C12H8CoN4 (space group C2/c, no. 15) by ML-r2SCAN+rVV10 -> formation energy 0.08 eV atom⁻¹
Ta-terminated tantalum nitride (10−11) (tungsten carbide type)–platinum(001) interface by ML-r2SCAN+rVV10 (remark: this method failed a lab check) -> ideal work of separation (W_sep) 5.63 J m-2
Mg3Ta (space group Fm-3m, no. 225) by ML-r2SCAN meta-GGA -> shear modulus 31.1 GPa
Y2RuGa3 (space group R-3m, no. 166) by ML-r2SCAN meta-GGA -> formation energy -0.65 eV atom⁻¹